Rough figures, taken from calculations and perturbed at random

When S_O–N_O in ZnO is calculated with approximate HSE06 (remark: N_O–S_O can rearrange into a lower defect), the donor level (+1/0) above Ev is 1.39 eV.
We ran approximate HSE06 on Cl_O–C_Al in α-Al2O3 [R-3c] (remark: C_Al–Cl_O(-2) can rearrange into a lower defect; C_Al–Cl_O(-2) has rearranged away from the named sites; C_Al–Cl_O(-3) has rearranged away from the named sites; C_Al–Cl_O can rearrange into a lower defect) and found that its triple acceptor level (-2/-3) above Ev is 6.21 eV.
When O_N–Be_B in hexagonal BN is calculated with approximate HSE06 (remark: at or just beyond a band edge in HSE06), the acceptor level (0/-1) above Ev is 6.44 eV.
We ran approximate HSE06 on La_Zr–Al_Zr in ordered Hf0.5Zr0.5O2 [Pc] (compositionally ordered alloy) (remark: the host may rearrange around Al_Zr–La_Zr(0)) and found that its transition level (0/-2) above Ev is 2.02 eV.
When Zr_Al–Zr_Al in AlN is calculated with approximate HSE06, the donor level (+1/0) above Ev is 4.07 eV.
We ran approximate HSE06 on Si-site vanadium in 4H-SiC and found that its donor level (+1/0) above Ev is 1.59 eV.
When Sn_Hf–La_Hf in monoclinic HfO2 is calculated with approximate HSE06, the transition level (-1/-3) above Ev is 4.93 eV.
When Si_C–Al_C in cubic diamond (C) is calculated with approximate HSE06, the donor level (+1/0) above Ev is 2.39 eV.